Surrogate-model predictions

## bixbyite In2O3, first-neighbour pair formed by substitutional W on the In site and an empty O lattice site
ML-HSE06 results
Fermi-level-dependent binding energy at the host's own trapped hole's level: -1.79 eV